{"formula": "junction between PbHfO3 and AgNb0.5Ta0.5O3, pseudomorphic on SrTiO3(001)", "xc": "an ML model of a dielectric-dependent hybrid + spin-orbit coupling", "remark": "this method failed a lab check", "CBO (AgTa0.5Nb0.5O3 relative to PbHfO3) [eV]": -0.61}
{"formula": "junction between SrZrO3 and SrSnO3, pseudomorphic on KNbO3(001)", "xc": "an ML model of a dielectric-dependent hybrid + spin-orbit coupling", "remark": "this method failed a lab check", "CBO (SrSnO3 relative to SrZrO3) [eV]": -1.64}
{"formula": "junction between Ba0.5Sr0.5Zr0.5Sn0.5O3 and Ba0.5Pb0.5Zr0.5Hf0.5O3, pseudomorphic on Ba0.5Pb0.5Zr0.5Hf0.5O3(001)", "xc": "an ML model of a dielectric-dependent hybrid + spin-orbit coupling", "remark": "this method failed a lab check", "CBO (Ba0.5Pb0.5Zr0.5Hf0.5O3 relative to Ba0.5Sr0.5Zr0.5Sn0.5O3) [eV]": -1.09}
{"formula": "junction between β-Ga1.75In0.25O3 and β-In0.5Al0.5GaO3, pseudomorphic on β-AlGaO3(001)", "xc": "an ML model of a dielectric-dependent hybrid + spin-orbit coupling", "remark": "this method failed a lab check", "CBO (β-Al0.5In0.5GaO3 relative to β-In0.25Ga1.75O3) [eV]": 0.10}
{"formula": "PbHf0.75Ti0.25O3/LaScO3 on K0.5Na0.5TaO3(001)", "xc": "an ML model of a dielectric-dependent hybrid + spin-orbit coupling", "remark": "this method failed a lab check", "CBO (LaScO3 relative to PbHf0.75Ti0.25O3) [eV]": 2.28}
{"formula": "junction between Ag0.5K0.5NbO3 and LaScO3, pseudomorphic on Sr0.5Ca0.5TiO3(001)", "xc": "an ML model of a dielectric-dependent hybrid + spin-orbit coupling", "remark": "this method failed a lab check", "CBO (LaScO3 relative to K0.5Ag0.5NbO3) [eV]": 3.27}
{"formula": "junction between Pb0.5Ba0.5TiO3 and KSb0.75Ta0.25O3, pseudomorphic on SrTiO3(001)", "xc": "an ML model of a dielectric-dependent hybrid + spin-orbit coupling", "remark": "this method failed a lab check", "CBO (KTa0.25Sb0.75O3 relative to Ba0.5Pb0.5TiO3) [eV]": -0.57}
{"formula": "junction between KTaO3 and Ba0.5Pb0.5Hf0.75Sn0.25O3, pseudomorphic on Ca0.5Pb0.5SnO3(001)", "xc": "an ML model of a dielectric-dependent hybrid + spin-orbit coupling", "remark": "this method failed a lab check", "CBO (Ba0.5Pb0.5Hf0.75Sn0.25O3 relative to KTaO3) [eV]": 1.12}